Estimates from a network trained on simulations for possibly hypothetical materials (not first-principles results).

ML-r2SCAN+rVV10 gives C12H18N4O6 (space group #14) a valence band DOS mass of 9.6 m_0.
ML-DFT (r2SCAN) predicts that Hf4SnSiC2 (space group #62) has a R at λ = 450 nm of 46.7 %.
ML-DFT (r2SCAN) predicts that BaNa2BeF6 (space group #14) has a crystal density of 3.73 g/cc.
ML-r2SCAN+U shifted to the HSE06 gap predicts that ScAg(SO4)2 (space group #14) has an absorption coefficient at 589 nm from direct transitions of 0.0 per μm.
ML-r2SCAN+rVV10 gives Dy2Se2S (space group #12) a valence band DOS mass of 0.87 m_0.
ML-r2SCAN+U predicts that CaMn2O5 (space group #166) has a total magnetic moment per atom of 0.001 Bohr magnetons per atom.
ML-r2SCAN+rVV10 predicts that K8Rb2Sb2P2Se7 (space group #71) has a κL,min of 0.342 W/mK.
ML-r2SCAN+U gives LaNiF5 (space group C2/c) an average sound speed v_avg of 2.91 km s⁻¹.